We used a machine-learned model to estimate what the named method would give for every value below; these are not calculations or measurements. Some random noise has been added.

Turning to β-YF3-type YF3 (111) coated with Au (001), with 1.2e15 atoms/cm² of Cl at the boundary (remark: this method failed a lab check: a work of adhesion's change between two substrates), the ML-predicted r2SCAN+rVV10 relaxed separation work amounts to about 0.5 J/m^2.
Modelling the Cl_S–F_i complex in zinc blende ZnS (F-43m) with ML-predicted HSE06, one finds that the binding energy Eb for neutral pair from neutral constituents (energy released on pairing) is 3.3 eV.
[ML-predicted HSE06] The incremental interstitial binding energy for a vacant site bordered by one B in substitutional positions in diamond cubic Si (Fd-3m) with the Ni_i defect attached (remark: all defects neutral) is 3.40 eV.
With the ML-predicted r2SCAN functional, the work of separation for the Na (110)/ZrO2 (210) (polar orthorhombic hafnia type) junction incorporating F impurities at 6.9e14 cm⁻² (remark: not checked against measurements) works out to about 1.6 J/m^2.
The ML-predicted HSE06 data give the binding energy E_b (energy released on pairing) for neutral defects for Pt on Si's site next to interstitial Mn in diamond cubic Si (Fd-3m) as 1.9 eV.
Q: What is the ML-predicted HSE06 binding energy (positive if they attract) (between neutral defects) for the zirconium-silver pair (Zr$_{\mathrm{Zn}}$–Ag$_{\mathrm{i}}$) in zinc-blende ZnS (F-43m, cubic)? A: 0.7 eV.
System: B-terminated aluminium diboride-type ScB2 (11-21) covered first with Mg at 3.6 atoms per nm² and then with Cd (0001) (remark: not checked against measurements); functional: ML-predicted r2SCAN; impurity-modified work of separation: 1.25 J/m^2.
The entry for Rh (001) on HfO2 (101) (tetragonal zirconia type) with 8.9 B atoms per square nanometre trapped beneath the film (remark: this method failed a lab check: a work of adhesion's change between two substrates) records the ML-predicted r2SCAN+rVV10 work of adhesion (energy per area to part the interface into relaxed surfaces, leaving the impurity where the energy is lower) as 2.0 J/m^2.
